monoclinic C6H15Cl3N3Sc in P2_1/m / ML-hybrid DFT (HSE06) / estimated band-gap energy 5.83 eV